Q: What does ML-DFT-r2SCAN give for Ge18Si5S77 glass (remark: a learned potential made the glass)?
A: The static relative permittivity is 5.2.

Task: estimate the ML-r2SCAN+rVV10 on a learned potential's paths result for Rb migration by the interstitial mechanism in Rb3TaS4 (I-43m) (charge: 1, path: the easiest).
Answer: E_mig 0.1 eV